Estimated by a model fitted to DFT

When P63/mmc Ho(0001) on Fm-3m ZrO2(111) is calculated with ML-predicted r²SCAN+rVV10 (remark: this method failed a lab check: work of separation), the separation work is 2.3 J/m².

When a cubic GaAs(111)A/rhombohedral RbSmS2(0001) junction is calculated with ML-predicted r²SCAN+rVV10, the separation work is 0.3 J/m².

We ran ML-predicted r²SCAN+rVV10 on I41/a CaWO4(001) on Pbca ZnAs(100) and found that its separation work is 0.5 J/m².

When a bcc Ta(110)/rhombohedral CdCl2(0001) junction is calculated with ML-predicted r²SCAN+rVV10 (remark: this method failed a lab check: work of separation), the separation work is 1.5 J/m².

We ran ML-predicted r²SCAN+rVV10 on Pm-3m TmTl(100) on P-421c Pd4S(110) and found that its separation work is 4.3 J/m².

When P6/mmm NbAu2(11-20) on Fd-3m YNi2(100) is calculated with ML-predicted r²SCAN+rVV10, the separation work is 3.6 J/m².

When I41/amd YVO4(110) on P63mc ZnO(10-10) is calculated with ML-predicted r²SCAN+rVV10, the separation work is 0.9 J/m².

We ran ML-predicted r²SCAN+rVV10 on P4/mmm NbRu(110) on Fm-3m HfC(100) and found that its separation work is 3.7 J/m².

We ran ML-predicted r²SCAN+rVV10 on a fcc Pt(111)/cubic AuZn(100) junction and found that its separation work is 3.8 J/m².

We ran ML-predicted r²SCAN+rVV10 on a rock-salt TbTe(100)/hcp Er(0001) junction and found that its separation work is 1.7 J/m².

We ran ML-predicted r²SCAN+rVV10 on P63/mmc Hf(10-10) on Fm-3m KCl(100) (remark: this method failed a lab check: work of separation) and found that its separation work is 0.6 J/m².

We ran ML-predicted r²SCAN+rVV10 on a tetragonal Sr2Nb5O9(001)/fcc Au(110) junction and found that its separation work is 1.8 J/m².